Estimates for ideal, clean interfaces

{"compound": "KBr(110) (rock salt structure)/Sb(0001) interface", "method": "ML-r2SCAN+rVV10", "remark": "this method failed a lab check: a work of adhesion's change between two substrates", "work of separation [J/m²]": 0.23}
{"compound": "Ba3As2O8(01-12) deposited on MnSe(100)", "method": "ML-r2SCAN+rVV10", "work of separation [J/m²]": 0.84}
{"compound": "ThTe(110) deposited on CaNb2O6(100)", "method": "ML-r2SCAN+rVV10", "remark": "this method failed a lab check: work of separation", "work of separation [J/m²]": 1.36}
{"compound": "TmMg(100) deposited on TiO2(112) [I4_1/amd]", "method": "ML-r2SCAN+rVV10", "remark": "this method failed a lab check: work of separation", "work of separation [J/m²]": 2.95}